Machine-learning estimates, not calculations

## ZnO, nickel–cadmium defect pair (Ni_{i}–Cd_{Zn})
estimated HSE results
binding energy (positive if they attract) (Cd_Zn(0) + Ni_i(+2) → Cd_Zn–Ni_i(+2)): 0.11 eV

## GaAs, yttrium–copper defect pair (Y_{Ga}–Cu_{Ga})
surrogate HSE results
remark: shallow levels aren't counted
transition level above valence band (0/-1): 0.22 eV

## 4H-SiC (P63mc), S on Si's site next to interstitial F
ML-predicted HSE results
binding energy (positive if they attract) (S_Si(0) + F_i(-1) → S_Si–F_i(-1)): 0.76 eV

## beta-Si3N4 (P63/m), rhenium–oxygen defect pair (Re_{Si}–O_{N})
surrogate HSE results
remark: shallow levels aren't counted
transition level above valence band (-3/-4): 5.56 eV

## bixbyite Y2O3 (Ia-3), phosphorus hopping between interstitial positions, q = -1
estimated r²SCAN results
migration barrier: 1.41 eV

## bixbyite In2O3 (Ia-3), fluorine–indium defect pair (F_{i}–In_{O})
ML-predicted HSE results
remark: shallow levels aren't counted
transition level above valence band (+4/+2): 1.41 eV

## Si, chromium–palladium defect pair (Cr_{i}–Pd_{Si})
surrogate HSE results
binding energy (positive if they attract) (between neutral defects): 1.64 eV

## ordered zinc-blende SiGe (F-43m), nickel hopping between interstitial positions, q = +1
ML-r²SCAN results
migration barrier: 0.32 eV

## GaN, yttrium–magnesium defect pair (Y_{Ga}–Mg_{Ga})
surrogate HSE results
binding energy (positive if they attract) (Fermi level at mid-gap): 0.01 eV

## InGaZnO4 (P2/m), Ta on Zn's site next to interstitial Na, an ordered alloy
ML-predicted HSE results
remark: shallow levels aren't counted
transition level above valence band (+3/+2): 2.37 eV

## HfZrO4 (Pc), Be on Hf's site next to Ge on Zr's site, an ordered alloy
estimated HSE results
remark: shallow levels aren't counted
transition level above valence band (-2/-4): 4.42 eV

## baddeleyite-type HfO2, iron–calcium defect pair (Fe_{Hf}–Ca_{Hf})
ML-predicted HSE results
binding energy (positive if they attract) (Ca_Hf(0) + Fe_Hf(+1) → Ca_Hf–Fe_Hf(+1)): 0.49 eV